Predictions of a model fitted to DFT for materials that may not exist (not calculations):

Calculations on a bilayer of PdSeI₂ with ML-r2SCAN+rVV10 (remark: this method failed a lab check) yield a work of separation of 0.29 J/m².

Calculations on glassy CaSiNH (atomic ratio Ca:Si:N:H = 76:3:18:3, ρ = 2.951 g/cm³) with ML-r2SCAN (remark: a learned potential made the glass) yield a static dielectric constant of 15.

Calculations on amorphous SiO2/HfO2 with an oxide layer of 50% Mg and 50% Rb with ML-r2SCAN (remark: a learned potential made the glass; this method failed a lab check; the HfO2 is largely crystalline) yield a threshold shift of -1.28 V.

Calculations on HgTh₂O₅ in P2/c with ML-r2SCANh (remark: without LO-TO splitting) yield a highest zone-center phonon of 673 cm-1.

Calculations on a Br vacancy in LaCrO₄Br in C2/m (in the growth that favours it most) with ML-r2SCAN with HSE06 band edges (remark: further charges may be stable) yield a formation energy with Fermi level in mid gap of 0.2 eV.

With ML-r2SCAN, we obtain for a (001)-oriented surface of Ti₂Zn in I4/mmm a work function of 3.9 eV.

With ML-r2SCAN, we obtain for B₂Be₂O₅ in C2/c (remark: without LO-TO splitting) a highest zone-center phonon of 1268 cm-1.

Calculations on Sr₂Cu₂RuO₆ in Cm with ML-r2SCAN+U yield a predicted band gap of 0.3 eV.

With ML-r2SCAN, we obtain for a (213̄1)-oriented surface of Hf₂Nb₃Re in R3̄m a surface energy of 2.6 J/m2.

Calculations on Li₈CaCdO₂ in I4/mmm with ML-r2SCAN (remark: without LO-TO splitting) yield a highest zone-center phonon of 590 cm-1.

With ML-HSE06, we obtain for Ag₉Cu₃V₄O₁₆ in P1 a predicted band gap of 1.9 eV.

With an ML model of the study of a defect (r2SCAN, against HSE06's band edges), we obtain for Li incorporated on the Zn sublattice in ZnAlPS in Pna2₁ (remark: further charges may be stable) a defect's formation energy in mid-gap, under the growth that favours it of 0.3 eV.

With ML-HSE06, we obtain for AgInTeS in Cc a predicted band gap of 1.2 eV.

With ML-r2SCAN, we obtain for the (20-23) surface of Nb2V3Ge in P63/mmc a surface energy of 2.6 J/m2.

With ML-r2SCAN, we obtain for CoPt₁₅Se₁₆ in Fmmm a predicted band gap of 0.1 eV.

With ML-HSE06, we obtain for MgBeZn₂CdTe₅ in Pna2₁ a predicted band gap of 2.6 eV.

Calculations on a (010)-oriented surface of Cr₅Si₂S₃ in Cmmm with ML-r2SCAN yield a surface energy of 0.4 J/m2.

With ML-r2SCAN, we obtain for BaCa3Zr4O12 in P4/mmm a hole mass of 2.2 m_e.

With ML-r2SCAN+rVV10, we obtain for CaIn₂Te₄ in Cccm a static dielectric constant of 16.

With ML-r2SCAN, we obtain for RhIn₂Si₆ in Immm a predicted band gap of 0.0 eV.

Calculations on hexagonal Mo₂GaC (0001) on rhombohedral KLuS₂ (0001) with ML-r2SCAN+rVV10 (remark: this method failed a lab check) yield a work of separation of 0.4 J/m².

With ML-r2SCAN, we obtain for C₆H₁₄CuN₄O₁₂ in P1 a shear modulus of 10 GPa.

Calculations on the Cd₀.₈₁₂₅Mg₀.₁₈₇₅Se/Al₀.₅Ga₀.₅Sb interface, (001) orientation, at the in-plane lattice constant of InSb with ML-HSE06+SOC (remark: this method failed a lab check) yield a hole barrier from the first layer into the second of -1.2 eV.

With an ML model of the study of adsorption in HSE06+D4 (starting from r2SCAN's structures), we obtain for a (311̄)-oriented surface of Ga₂Ge₃Te₂Se₂ in C2/m an adsorption energy of S by HSE06+D4 of -0.2 eV.